1. Ir2SnO6 (space group C2/c): ML-HSE06 optical dielectric constant 9
2. lanthanum oxyorthosilicate (010) covered by pentatantalum trisilicide (101): ML-r2SCAN+rVV10 (remark: this method failed a lab check) W_sep 1.6 J/m²
3. C2H2CdIN3S (space group P31c): ML-r2SCAN+rVV10 bulk modulus B0 18 GPa
4. melt-quenched amorphous S65Te35: ML-r2SCAN+D3 (remark: a learned potential made the glass) formation energy 0.1 eV/atom
5. gallium fluoride (10-14)/copper(I) bromide (110): ML-r2SCAN+rVV10 with HSE06 band edges valence-band offset (film minus the substrate) -5.8 eV
6. BaSiN2(010) covered by tantalum nitride (10-11) [P-62m]: ML-r2SCAN+rVV10 (remark: this method failed a lab check) W_sep 0.8 J/m²
7. Pt2Ag3LiO6 (space group C2/m), point defect Ag_Pt: ML-r2SCAN with HSE06 band edges (remark: further charges may be stable) (0/-1) defect level above the top of the valence band 1.0 eV
8. indium arsenide/Al0.5625Ga0.4375As0.25Sb0.75 interface on InP(110): ML-HSE06 + SOC (remark: this method failed a lab check) valence-band offset (first layer minus the second layer) -0.3 eV
9. ordered In0.75Al0.25P (space group P-43m), point defect P_Al, at the defect's most favorable μ limit: ML-r2SCAN with HSE06 band edges (remark: further charges may be stable) formation energy with the Fermi level at midgap 1.8 eV
10. Cs2Mg7Zn19Te27 (space group Imm2): ML-r2SCAN predicted band gap Eg 1.8 eV
11. Nb2Ti2LaK3O12 (space group Pn-3): ML-HSE06 (remark: without LO-TO splitting) highest optical phonon frequency at Γ 867 cm⁻¹
12. BiLaO2(01-15) slab (space group R-3m): ML-r2SCAN+rVV10 surface energy γ 0.7 J/m²
13. melt-quenched amorphous Ta2O5-HfO2-ZrO2 (molar ratio 25:41.2:33.8): ML-r2SCAN+rVV10 (remark: a learned potential made the glass) formation energy -3.4 eV/atom
14. ZnAs2 (zinc diarsenide) (space group P43212), point defect S_As: ML-DD-RSH-CAM (remark: further charges may be stable) (+1/0) defect level above the top of the valence band 1.2 eV
15. Cu4Bi8Cs10S19(11-20) slab (space group R3m): ML-r2SCAN+rVV10 surface energy γ 0.4 J/m²
16. Mo4Ba5O15 (space group P-3c1): ML-r2SCAN optical dielectric constant 6.4